Sr3Ti2O7 in I4/mmm, No. 139, (110) face, from the bulk band edges
functional: ML-DFT (r2SCAN)
VBM depth below vacuum: 6.0 eV

TlYS2 in P63/mmc, No. 194
functional: ML-r2SCAN+rVV10
average LTC at room temperature excluding isotope scattering, from r2SCAN Boltzmann transport calculations: 2.1 W m⁻¹ K⁻¹

amorphous Si51Mg28Y21 oxide
functional: ML-r2SCAN+rVV10
remark: a learned potential made the glass
formation energy per atom: -3.2 eV/atom

tantala in C2/c, No. 15
functional: ML-r2SCAN+rVV10
bulk modulus B: 145 GPa

a-(Y2O3)0.295(GeO2)0.411(MgO)0.219(La2O3)0.075
functional: ML-DFT (r2SCAN)
remark: a learned potential made the glass
predicted band gap (tail states included): 4.0 eV

Sr2ZnRh2 in C2/m, No. 12
functional: ML-DFT (r2SCAN)
predicted E_gap: 0.0 eV

Ga2S3 in Ia-3, S migration by the vacancy mechanism, charge: -2, path: the easiest
functional: ML-HSE06 on a learned potential's paths
barrier height for migration: 1.1 eV

Sr3Y4In3N9 in P21, No. 4
functional: ML-DFT (r2SCAN)
E_form: -1.0 eV/atom

W2NpO6 in Immm, No. 71
functional: ML-hybrid DFT (HSE06)
predicted E_gap: 0.1 eV

SeWO6 in P1, No. 1
functional: ML-r2SCAN+U
high-frequency dielectric constant: 4.8

I41/amd NbBO4(100) on Pm-3m CsPbBr3(100)
functional: ML-r2SCAN+rVV10 with HSE06 band edges
VBO (NbBO4 − CsPbBr3): -3.2 eV

Sr2Fe7O11 in C2/m, No. 12, (001) face, from the bulk band edges
functional: ML-DFT (r2SCAN)
VBM depth below vacuum: 4.1 eV